These calculated values have been blurred a little, so none is exact.

Applied to ZnGa2S4(100) [I-4] on top of ZnS(100) [F-43m], approximate r²SCAN+rVV10 gives the work of separation as about 1.52 J/m².
Approximate r²SCAN (VASP, on a learned potential's structure, mesh ang: 32) predicts the segregation energy per defect for the Ir Σ11(113) GB with S substituted at its most open site to be -1.4 eV.
Applied to a substitutional Cd impurity (Al or Ga site) at the Al0.25Ga0.75N/GaN(0001) interface (impurity sheet density 2.85×10¹⁴ cm⁻²), approximate HSE06 gives the segregation energy (from the interior of GaN) as about 0.01 eV.
Estimated binding energy (positive if they attract) (Ca_Al(-1) + H_i(+1) → Ca_Al–H_i(0)) for H at an interstitial site complexed with Ca on the Al site in aluminium nitride (AlN) (approximate HSE06): 1.85 eV.
Question: For HfSeS on Mo0.5W0.5Se2 (remark: this method failed a lab check: barrier for holes), what is the hole barrier from the lower sheet into the upper in approximate r²SCAN+rVV10 with HSE06 band edges? Answer: 0.4 eV.
Turning to the Ga self-interstitial complexed with Mg on the Ga site in monoclinic gallia, the approximate PBE0 binding energy (positive if they attract) (Mg_Ga(-1) + Ga_i(+3) → Mg_Ga–Ga_i(+2)) amounts to 1.51 eV.
